Values estimated by a neural network for real and hypothetical materials (not simulated directly):

crystal  space group  case  theory  result
rhombohedral MgHfO$_{3}$ (magnesium hafnate)  R-3  (10-14) facet  an ML model of the study of adsorption in HSE06+D4 (starting from r2SCAN's structures)  HSE06-D4 adsorption energy of OH 1.32 eV
triclinic AgMg$_{3}$Si$_{5}$V$_{7}$  P1  (1 0 1) facet  ML-RPBE  ΔE$_{ads}$(CO) at the RPBE level -1.91 eV
cubic Ho$_{3}$Sb  Pm-3n  (2 1 1) facet  an ML model of the study of adsorption in HSE06 (starting from r2SCAN's structures)  E$_{ads}$(S) from HSE06 -3.88 eV
rhombohedral CuIr  R-3m  (0001) facet  ML-RPBE  ΔE_H (RPBE) -0.32 eV
trigonal NbP$_{2}$Ti  P-3m1  (0001) facet  ML-RPBE  ΔE_H (RPBE) -0.45 eV
rhombohedral Li$_{3}$PuSe$_{3}$  R-3  (10-14) facet  an ML model of the study of adsorption in HSE06+D4 (starting from r2SCAN+rVV10's structures)  energy change on sulfur adsorption using the HSE06 hybrid functional with Grimme's D4 dispersion -0.07 eV
cubic BCo$_{7}$Ga$_{22}$Ti$_{2}$  Fm-3m  (1 1 1) facet  ML-r²SCAN  E$_{ad}$ of F using r²SCAN -1.29 eV
Cu2MnAl-type AlMnTi$_{2}$  -  (1 1 0) facet  ML-RPBE  ΔE_H (RPBE) -1.01 eV
VMo7GaSc3  P2/m  (001) surface  an ML model of the study of adsorption in HSE06+D4 (starting from r2SCAN+rVV10's structures)  energy change on oxygen adsorption using the HSE06 hybrid functional with Grimme's D4 dispersion -2.45 eV
(101) HfTi2Ga surface  P4/mmm  -  ML-r²SCAN  E$_{ad}$ of S using r²SCAN -3.79 eV
La7Yb3O2  Cmmm  (010) surface  ML-RPBE  ΔE_C (RPBE) 1.82 eV
hexagonal AsCsSn  P6$_{3}$mc  (10-10) facet  an ML model of the study of adsorption in HSE06 (starting from r2SCAN's structures)  E$_{ads}$(H) from HSE06 0.07 eV
tetragonal Ba$_{2}$CaGa$_{2}$O$_{6}$  I4/mmm  (1 1 2) facet  ML-RPBE  ΔE_H (RPBE) -0.55 eV
Ta6NbAl6W7  I4/mmm  (211) surface  ML-BEEF-vdW, on RPBE's structures  E$_{ads}$(N) from BEEF-vdW -2.29 eV
Cu2MoO3  Immm  (114) surface  ML-r²SCAN  E$_{ad}$ of H using r²SCAN -0.37 eV
tetragonal Co$_{4}$Fe$_{3}$Ga  P4/mmm  (1 0 2) facet  an ML model of the study of adsorption in HSE06+D4 (starting from r2SCAN's structures)  HSE06-D4 adsorption energy of CO -1.97 eV
hexagonal Mn$_{2}$Pt$_{3}$  P6$_{3}$/mmc  (0001) facet  ML-r²SCAN  E$_{ad}$ of H using r²SCAN -0.43 eV
Sn6As4OTe  Cm  (001) surface  ML-BEEF-vdW, on RPBE's structures  E$_{ads}$(N) from BEEF-vdW 1.02 eV
cubic Cu$_{3}$Pd  Pm-3m  (1 1 1) facet  ML-RPBE  ΔE_H (RPBE) -0.20 eV
hexagonal Fe$_{6}$ScSi$_{6}$  P6/mmm  (0001) facet  ML-RPBE  ΔE$_{ads}$(OH) at the RPBE level -0.37 eV
orthorhombic S$_{3}$Sr$_{2}$  Pnma  (1 0 1) facet  an ML model of the study of adsorption in HSE06+D4 (starting from r2SCAN's structures)  HSE06-D4 adsorption energy of CO -0.57 eV
trigonal Al$_{2}$O$_{4}$Ra  P-31m  (0001) facet  ML-RPBE  ΔE$_{ads}$(CO) at the RPBE level -0.25 eV
cubic CeFeNi$_{4}$  F-43m  (1 1 0) facet  ML-RPBE  ΔE_O (RPBE) -1.26 eV
orthorhombic LiMnNbO$_{5}$  Pnma  (1 0 2) facet  ML-RPBE  ΔE_N (RPBE) 1.56 eV
triclinic Li$_{13}$S$_{2}$  P-1  (0 1 0) facet  an ML model of the study of adsorption in HSE06 (starting from r2SCAN's structures)  E$_{ads}$(S) from HSE06 -2.86 eV
tetragonal Ag$_{2}$SiZr  I4/mmm  (1 1 2) facet  an ML model of the study of adsorption in HSE06 (starting from r2SCAN's structures)  E$_{ads}$(H) from HSE06 -0.44 eV
(11-20) Te2AuZn2 surface  P3m1  -  ML-RPBE  ΔE$_{ads}$(CO) at the RPBE level -0.28 eV
orthorhombic IrO$_{3}$ (iridium trioxide)  Pnna  (0 1 0) facet  ML-r²SCAN  r2SCAN-calculated adsorption energy E$_{ads}$ for CO -0.89 eV
YN  P63mc  (10-10) surface  an ML model of the study of adsorption in HSE06+D4 (starting from r2SCAN's structures)  HSE06-D4 adsorption energy of OH -1.04 eV
cubic B$_{6}$Co$_{20}$Mg$_{2}$W  Fm-3m  (3 3 1) facet  ML-RPBE  ΔE$_{ads}$(OH) at the RPBE level -0.95 eV
orthorhombic GeNiO$_{3}$  Pnma  (0 0 1) facet  an ML model of the study of adsorption in HSE06+D4 (starting from r2SCAN's structures)  HSE06-D4 adsorption energy of OH 1.63 eV
Zr4Cr15W5N35  Pmmn  (001) surface  an ML model of the study of adsorption in HSE06+D4 (starting from r2SCAN's structures)  energy change on hydrogen adsorption using the HSE06 hybrid functional with Grimme's D4 dispersion -1.48 eV